Estimated by a model fitted to DFT

{"compound": "Pt(100) (Fm3̄m) on a LaRh₂(111) (Fd3̄m) substrate", "method": "ML-estimated r²SCAN+rVV10", "interfacial work of separation [J/m^2]": 3.9}
{"compound": "NiB(110) (Cmcm) on a RuB₂(100) (Pmmn) substrate", "method": "ML-estimated r²SCAN+rVV10", "interfacial work of separation [J/m^2]": 3.9}
{"compound": "MnPt(110) (P4/mmm) on a V₂AlC(101̄0) (P6₃/mmc) substrate", "method": "ML-estimated r²SCAN+rVV10", "interfacial work of separation [J/m^2]": 2.7}
{"compound": "V₃Sn(111) (Pm3̄n) on a Tc(0001) (P6₃/mmc) substrate", "method": "ML-estimated r²SCAN+rVV10", "interfacial work of separation [J/m^2]": 5.1}
{"compound": "Mo₂GaC(101̄2) (P6₃/mmc) on a TiS₂(0001) (P3̄m1) substrate", "method": "ML-estimated r²SCAN+rVV10", "remark": "this method failed a lab check: work of separation", "interfacial work of separation [J/m^2]": 1.6}
{"compound": "Pm-3m PrHg(111) on I4/mmm WSi2(110)", "method": "ML-estimated r²SCAN+rVV10", "interfacial work of separation [J/m^2]": 2.5}
{"compound": "Cr(110) in contact with PtSi(111)", "method": "ML-estimated r²SCAN+rVV10", "remark": "this method has passed no lab check, and failed one on pairs that react", "interfacial work of separation [J/m^2]": 3.4}
{"compound": "CrSi₂(101̄0) (P6₂22) on a Ba₂BiSbO₆(112̄0) (R3̄) substrate", "method": "ML-estimated r²SCAN+rVV10", "interfacial work of separation [J/m^2]": 2.5}
{"compound": "CdSnAs₂(110) (I4̄2d) on a MnO₂(100) (P4₂/mnm) substrate", "method": "ML-estimated r²SCAN+rVV10", "interfacial work of separation [J/m^2]": 1.2}
{"compound": "ZrNi₃(101̄0) (P6₃/mmc) on a Nb₅N₆(101̄0) (P6₃/mcm) substrate", "method": "ML-estimated r²SCAN+rVV10", "interfacial work of separation [J/m^2]": 3.9}
{"compound": "I4/mcm CoSn2(100) on Fd-3m HfMo2(111)", "method": "ML-estimated r²SCAN+rVV10", "interfacial work of separation [J/m^2]": 3.8}
{"compound": "Rh₂P(111) (Fm3̄m) on a CuInO₂(011̄2) (R3̄m) substrate", "method": "ML-estimated r²SCAN+rVV10", "remark": "this method failed a lab check: work of separation", "interfacial work of separation [J/m^2]": 1.4}
{"compound": "MoTe₂(001) (P2₁/m) on a ScS(100) (Fm3̄m) substrate", "method": "ML-estimated r²SCAN+rVV10", "interfacial work of separation [J/m^2]": 0.7}
{"compound": "Sc₃InN(110) (Pm3̄m) on a RbLaSe₂(101̄4) (R3̄m) substrate", "method": "ML-estimated r²SCAN+rVV10", "remark": "this method failed a lab check: work of separation", "interfacial work of separation [J/m^2]": 1}
{"compound": "NbSb₂(201̄) (C2/m) on a GeSb₂Te₄(0001) (R3̄m) substrate", "method": "ML-estimated r²SCAN+rVV10", "remark": "this method failed a lab check: work of separation", "interfacial work of separation [J/m^2]": 0.4}
{"compound": "PbTe(100) (Fm3̄m) on a PbS(110) (Fm3̄m) substrate", "method": "ML-estimated r²SCAN+rVV10", "interfacial work of separation [J/m^2]": 0.5}